Neural-network predictions for known or invented materials (not first-principles results).

[ML-r2SCAN with HSE06 band edges] CdZnS2 (Pna21), Mg on S's site (remark: further charges may be stable): transition level above valence band (0/-1) = 2.68 eV
[ML-r²SCAN] crystalline Ru3Zr gate electrode on amorphous HfO2 (remark: a learned potential made the glass): unrelaxed work of separation = 3.27 J/m²
[ML-r²SCAN] Os4AlGa6Si (P2), (10-1) surface: surface energy = 1.97 J/m²
[ML-r2SCAN+rVV10] Au(001) on WSi-ended W5Si3(110) (W5Si3 structure) (remark: this method failed a lab check): work of separation = 3.44 J/m²
[ML-r2SCAN+rVV10] ML WSSe (S side down) supported on Ir(100): unrelaxed work of separation = 1.65 J/m²
[ML-r²SCAN] Rh contact on AlN(000-1): interface energy = 2.28 J/m²
[ML-r²SCAN] PtZn (F-43m), neutral vacancy on the Pt sublattice (VPt), Pt-rich: defect formation energy = 1.02 eV
[ML-r²SCAN] Sr2CaAg2Ru3 (R-3): predicted band gap = 0.00 eV
[ML-r²SCAN] Ti6Be2N (Fm-3m), neutral N vacancy, N-rich: defect formation energy = 4.50 eV
[ML-r²SCAN] Cu2CdGeO4 (I-42m) (remark: without LO-TO splitting): top optical phonon = 718 cm⁻¹
[ML-r2SCAN, quasi-harmonic to first order] Fe2CoNiIr4 (R3m): mean linear thermal expansion at 300 K by r2SCAN = 8.6 10⁻⁶/K
[ML-r2SCAN+rVV10] LiBe6Ga3Cu2Hg3Te15 (P1) (remark: without LO-TO splitting): top optical phonon = 501 cm⁻¹
[ML-r²SCAN] MgGa2SiP4 (Cm): electronic permittivity = 8.6
[ML-HSE06] K2In2IrSe7 (R-3c): predicted band gap = 0.43 eV
[ML-r2SCAN+rVV10 with HSE06 band edges] NaTaO3(001)–Al(111) interface: electron barrier = -0.05 eV
[ML-r2SCAN+rVV10 with HSE06 band edges] Na(110) on Li2O(111) (antifluorite structure): electron barrier = 3.81 eV
[ML-r²SCAN] LiFe(SO4)2 (P-3m1): hole mass = 3.4 m_e
[ML-r²SCAN] Be6FeAs (Pnma): plasma frequency = 2.56 eV
[ML-r²SCAN] ZrRu2 contact on AlGaAs2(001): interface energy = 0.44 J/m²
[ML-r2SCAN+rVV10] C18H14AuCl2PS (P-1), neutral Cl vacancy, Cl-rich: defect formation energy = 2.41 eV
[ML-r²SCAN] AuCu3 contact on GaSb(110): interface energy = 0.72 J/m²
[ML-r2SCAN with HSE06's shift] amorphous germanium-tellurium-selenium (15 at.% Ge, 39 at.% Te and 46 at.% Se) (remark: a learned potential made the glass; this method failed a lab check): predicted Tauc gap = 0.97 eV
[ML-HSE06] Cd7Cr22S40 (C2), vacancy on the Cr sublattice (VCr) (remark: further charges may be stable): transition level above valence band (0/-1) = 0.75 eV
[ML-r2SCAN+rVV10] a-Si15.8Ba12.8P9O53.7N8.7 (remark: a learned potential made the glass): Young's modulus = 55 GPa
[ML-r2SCAN+rVV10] K2SrUSe4 (P2/m): hole mass = 1.99 m_e
[ML-r2SCAN+rVV10 with HSE06 band edges] P63cm GdInO3(10-10) on P63/m Si3N4(11-20) (remark: 4f levels left out): valence offset (film less substrate) = -1.07 eV
[ML-r²SCAN] Pd2AgZn (P4/mmm): bulk modulus = 146 GPa
[ML-r²SCAN] NaLa2NS2 (P-3m1), temperature: 300: mean lattice thermal conductivity with one isotope of each element at 300 K by the Boltzmann equation in r2SCAN = 3.08 W/(m K)
[ML-r²SCAN] BaPdZn2 (R-3m): plasma frequency = 4.89 eV
[ML-r²SCAN] C14H22N2Sn (Cmcm): electronic permittivity = 2.89
[ML-r2SCAN+rVV10] TaN-terminated tungsten carbide-type TaN(10−11)–Pt(001) interface (remark: this method failed a lab check): work of separation = 4.42 J/m²
[ML-r²SCAN] K7CaGa2B15O30 (R32): predicted band gap = 5.08 eV